A fitted model's guesses for known or invented materials (not first-principles results)

We ran ML-r2SCAN, quasi-harmonic to first order on HfAl4B13C6 (space group P2_1, no. 4) and found that its mean linear thermal expansion coefficient at 300 K from r2SCAN is 4.5 ×10⁻⁶ K⁻¹.

We ran ML-r2SCAN, quasi-harmonic to first order on BeSe (beryllium selenide) (space group P6_3mc, no. 186) and found that its mean linear thermal expansion coefficient at 300 K from r2SCAN is 7.6 ×10⁻⁶ K⁻¹.

We ran ML-r2SCAN on MgTa2 (space group I4/mmm, no. 139) and found that its mean linear CTE at 300 K is 8.6 ×10⁻⁶ K⁻¹.

We ran ML-r2SCAN on Y2Sc2GaAu (space group I4/mcm) and found that its mean linear CTE at 300 K is 10.9 ×10⁻⁶ K⁻¹.

When Cu3Co (space group Pm-3n, no. 223) is calculated with ML-r2SCAN, the mean linear CTE at 300 K is 14.0 ×10⁻⁶ K⁻¹.

When Hf8MgC3N5O (space group I4mm, no. 107) is calculated with ML-r2SCAN, the mean linear CTE at 300 K is 6.6 ×10⁻⁶ K⁻¹.

When Ca3YZn4 (space group P4/mmm, no. 123) is calculated with ML-r2SCAN, quasi-harmonic to first order, the mean linear thermal expansion coefficient at 300 K from r2SCAN is 17.8 ×10⁻⁶ K⁻¹.

When BaY5Bi2Pd2 (space group Pm, no. 6) is calculated with ML-r2SCAN, the mean linear CTE at 300 K is 12.5 ×10⁻⁶ K⁻¹.

We ran ML-r2SCAN, quasi-harmonic to first order on V5GeSi2 (space group Fmmm, no. 69) and found that its mean linear thermal expansion coefficient at 300 K from r2SCAN is 7.8 ×10⁻⁶ K⁻¹.

We ran ML-r2SCAN on Fe3Ni2 (space group P4/mmm, no. 123) and found that its mean linear CTE at 300 K is 12.2 ×10⁻⁶ K⁻¹.

We ran ML-r2SCAN on Ba2La2NbAs5 (space group Pnma, no. 62) and found that its mean linear CTE at 300 K is 12.1 ×10⁻⁶ K⁻¹.

We ran ML-r2SCAN on NiTa2 (space group Fm-3m) and found that its mean linear CTE at 300 K is 6.8 ×10⁻⁶ K⁻¹.